A fitted model's guesses for possibly hypothetical materials

ML-r²SCAN with HSE06 band edges gives a native Se interstitial (Seᵢ) in Cu₂WSe₄ (P4̄2m) (remark: further charges may be stable) a (0/1+) defect level above the top of the valence band of 0.26 eV.
ML-r²SCAN gives Sr₃La₂O₆(101) (P2₁/c) a specific surface energy of 0.76 J m-2.
ML-r²SCAN gives LaY₃Se₆(101) (P2₁/m) an ionisation energy of 5.83 eV.
ML-r²SCAN+rVV10 with HSE06 band edges predicts that Zr(0001)/TiO₂(001) (anatase type) has a Schottky barrier height for electrons of 0.02 eV.
ML-r²SCAN predicts that MnTcN₂(202̄3) (P6₃/mmc) has a specific surface energy of 2.09 J m-2.
ML-r²SCAN gives FeSi₃ deposited on a-Al₂O₃ (remark: a learned potential made the glass; this method failed a lab check) an effective work function of 4.14 eV.
ML-r²SCAN+rVV10 gives Y2O2(BO3) (Cmc21) a predicted Eg of 2.21 eV.
ML-r²SCAN predicts that Sc₂Ni₁₇(011̄2) (R3̄m) has a specific surface energy of 2.19 J m-2.
an ML model of a dielectric-dependent hybrid with spin–orbit coupling predicts that the La₀.₅Y₀.₅InO₃/KNbO₃ interface, (001) orientation, at the in-plane lattice constant of AgNbO₃ (remark: this method failed a lab check) has a valence band lineup (La₀.₅Y₀.₅InO₃ measured from KNbO₃) of 0.17 eV.
ML-r²SCAN gives CaZr2H6 (I4/mmm) a shear modulus of 43.4 GPa.
ML-r²SCAN, from the Fermi surface gives CoPt₃ (C2/m) a mean intraband plasma frequency of 5.84 eV.
ML-r²SCAN+rVV10 predicts that Zr–Hf–Y–O glass (19.3 at.% Zr, 11.8 at.% Hf, 2.7 at.% Y and 66.2 at.% O) (remark: a learned potential made the glass) has a Young modulus of 141 GPa.